Estimates from a network trained on simulations for known or invented materials:

Formula & Theory & Remark & Young's modulus [GPa] \\
\hline
amorphous Ti₁₅.₄Si₉.₄Zr₇.₅B₅.₃O₄₁.₈N₂₀.₆ & ML-r2SCAN+rVV10 & a learned potential made the glass & 128 \\
amorphous Ge-Te-Se (18 at.% Te and 15 at.% Se, balance Ge) & ML-r2SCAN+rVV10 & a learned potential made the glass & 46 \\
amorphous Si-Ta-O (35 at.% Ta and 4 at.% O, balance Si, density 2.314 g/cm³) & ML-r2SCAN+rVV10 & a learned potential made the glass & 159 \\
amorphous Si₀.₆₀₅N₀.₃₉₅:H (62 at.% H, density 2.175 g/cm³) & ML-r2SCAN+rVV10 & a learned potential made the glass & 85 \\
amorphous In-Ge-W-O (cation ratio In:Ge:W = 85:8:7) & ML-r2SCAN+rVV10 & a learned potential made the glass & 100 \\
amorphous W82Ti15Co3 & ML-r2SCAN & a learned potential made the glass; the modulus is about 15% above a fully relaxed glass's & 199 \\
amorphous Mo-Ta-Si (23 at.% Ta and 10 at.% Si, balance Mo) & ML-r2SCAN & a learned potential made the glass; the modulus is about 15% above a fully relaxed glass's & 177 \\
amorphous Y-Ta-Sr-O (cation ratio Y:Ta:Sr = 66:24:10) & ML-r2SCAN+rVV10 & a learned potential made the glass & 104 \\
amorphous Ti60La17Hf13Ga10 oxide & ML-r2SCAN+rVV10 & a learned potential made the glass & 116 \\
amorphous Ge16Sb12Se54Te18 & ML-r2SCAN+rVV10 & a learned potential made the glass & 16 \\
amorphous Te-Ge-Sb (9 at.% Ge and 8 at.% Sb, balance Te) & ML-r2SCAN+rVV10 & a learned potential made the glass & 20 \\
amorphous Si-S-Sb-Se (14 at.% S, 11 at.% Sb and 9 at.% Se, balance Si) & ML-r2SCAN+rVV10 & a learned potential made the glass & 60 \\
amorphous Ge52Te22P26 & ML-r2SCAN+rVV10 & a learned potential made the glass & 47 \\
amorphous La38Ti33Ge29 oxide & ML-r2SCAN+rVV10 & a learned potential made the glass & 86 \\
amorphous La-W-B (39 at.% W and 7 at.% B, balance La, density 2.723 g/cm³) & ML-r2SCAN+rVV10 & a learned potential made the glass & 70 \\
amorphous Ge-Nb-Bi-O (cation ratio Ge:Nb:Bi = 77:12:11) & ML-r2SCAN+rVV10 & a learned potential made the glass & 44 \\
amorphous Ge-Ta-Ba-O (cation ratio Ge:Ta:Ba = 45:28:27) & ML-r2SCAN+rVV10 & a learned potential made the glass & 60 \\
amorphous As10Sn13Se77 & ML-r2SCAN+rVV10 & a learned potential made the glass & 15 \\
amorphous Se-S-Si (13 at.% S and 5 at.% Si, balance Se) & ML-r2SCAN+rVV10 & a learned potential made the glass & 11 \\
amorphous Nb₁₉.₆Y₁₅.₄O₅₀.₇N₁₄.₃ & ML-r2SCAN+rVV10 & a learned potential made the glass & 112 \\
amorphous Sb-As-Se-Ge (27 at.% As, 26 at.% Se and 5 at.% Ge, balance Sb) & ML-r2SCAN+rVV10 & a learned potential made the glass & 27 \\
amorphous Sc₁₆Hf₁₃.₄Zr₇.₈O₅₅.₉N₆.₉ & ML-r2SCAN+rVV10 & a learned potential made the glass & 145 \\
amorphous Se-In-Sb (21 at.% In and 5 at.% Sb, balance Se) & ML-r2SCAN+rVV10 & a learned potential made the glass & 23 \\
amorphous B-Si-Zr-O (cation ratio B:Si:Zr = 49:44:7) & ML-r2SCAN+rVV10 & a learned potential made the glass & 42 \\
amorphous Fe65B14Si21 & ML-r2SCAN & a learned potential made the glass; the modulus is about 15% above a fully relaxed glass's & 175 \\
amorphous Se-Si-Nb (28 at.% Si and 7 at.% Nb, balance Se) & ML-r2SCAN+rVV10 & a learned potential made the glass & 15 \\
amorphous Ca-Na-Mg (14 at.% Na and 12 at.% Mg, balance Ca) & ML-r2SCAN & a learned potential made the glass; the modulus is about 15% above a fully relaxed glass's & 17 \\
amorphous Si-Zr-La-O (cation ratio Si:Zr:La = 69:20:11) & ML-r2SCAN+rVV10 & a learned potential made the glass & 71 \\
amorphous Se-As-Te (21 at.% As and 17 at.% Te, balance Se) & ML-r2SCAN+rVV10 & a learned potential made the glass & 15 \\
amorphous Se-Sb-Ge (36 at.% Sb and 7 at.% Ge, balance Se) & ML-r2SCAN+rVV10 & a learned potential made the glass & 19 \\
amorphous Hf₂₅Al₇.₈B₆.₂O₄₀.₉N₂₀.₁ & ML-r2SCAN+rVV10 & a learned potential made the glass & 152 \\
amorphous (In₀.₈₆La₀.₁₄)₂O₃ & ML-r2SCAN+rVV10 & a learned potential made the glass & 102 \\